crystal	theory	remark	tensile modulus [GPa]
amorphous GeO2–SiO2 (94 mol% GeO2, 6 mol% SiO2)	ML-r2SCAN+rVV10	a learned potential made the glass	44.2
amorphous B23Se47S30 (at.%)	ML-r2SCAN+rVV10	a learned potential made the glass	14.0
amorphous Si14Se86 (at.%)	ML-r2SCAN+rVV10	a learned potential made the glass	11.4
amorphous Ge19Sb17Te64 (at.%)	ML-r2SCAN+rVV10	a learned potential made the glass	21.7
amorphous Ge13As29Se58 (at.%)	ML-r2SCAN+rVV10	a learned potential made the glass	15.4
amorphous Hf65Si19Mg11P5 oxynitride with 16% N	ML-r2SCAN+rVV10	a learned potential made the glass	135
amorphous Pt78Lu13Cu9	ML-DFT-r2SCAN	a learned potential made the glass; the modulus is about 15% above a fully relaxed glass's	112
amorphous Ti0.65Mg0.26Zr0.09O0.76N0.65	ML-r2SCAN+rVV10	a learned potential made the glass	149
amorphous Hf34Te36S30 (at.%)	ML-r2SCAN+rVV10	a learned potential made the glass	42.6
amorphous Ga2O3–ZnO–In2O3 (30.8 mol% Ga2O3, 49.6 mol% ZnO, 19.5 mol% In2O3)	ML-r2SCAN+rVV10	a learned potential made the glass	103
amorphous Ge18Sb5Te77 (at.%)	ML-r2SCAN+rVV10	a learned potential made the glass	19.8
amorphous Zn67Si33 oxide	ML-r2SCAN+rVV10	a learned potential made the glass	81
amorphous HfO2–SiO2 (92 mol% HfO2, 8 mol% SiO2)	ML-r2SCAN+rVV10	a learned potential made the glass	145
amorphous C31Si15Cu18Fe36 at 2.934 g/cm³	ML-r2SCAN+rVV10	a learned potential made the glass	276
amorphous (ZnO)0.333(SiO2)0.333(Ga2O3)0.111(WO3)0.222	ML-r2SCAN+rVV10	a learned potential made the glass	58
amorphous (ZnO)0.744(B2O3)0.111(SnO2)0.144	ML-r2SCAN+rVV10	a learned potential made the glass	93